A fitted model's guesses for materials that may not exist.

We ran ML-r2SCAN+rVV10 on amorphous C66Si34 at 2.342 g/cm³ (remark: a learned potential made the glass; the potential biases the coordination) and found that its average coordination number is 3.5. When Fe$_{62}$Co$_{18}$B$_{11}$P$_9$ glass is calculated with ML-r2SCAN (remark: a learned potential made the glass), the average coordination number is 12.2. We ran ML-r2SCAN+rVV10 on Ge$_{19}$Ga$_7$Se$_{74}$ glass (remark: a learned potential made the glass) and found that its average coordination number is 2.5. When Al$_{51}$H$_{21}$Si$_{21}$B$_7$ glass (ρ = 2.733 g/cm³) is calculated with ML-r2SCAN+rVV10 (remark: a learned potential made the glass; the potential biases the coordination), the average coordination number is 5.0. When amorphous Zr53W24B12N11 is calculated with ML-r2SCAN (remark: a learned potential made the glass), the average coordination number is 11.4. When amorphous Co53Fe27Ti20 is calculated with ML-r2SCAN (remark: a learned potential made the glass), the average coordination number is 12.7. When Ge$_{31}$Te$_{38}$Se$_{31}$ glass is calculated with ML-r2SCAN+rVV10 (remark: a learned potential made the glass), the average coordination number is 2.6. We ran ML-r2SCAN on Ni$_{83}$Al$_{17}$ glass (remark: a learned potential made the glass) and found that its average coordination number is 12.3.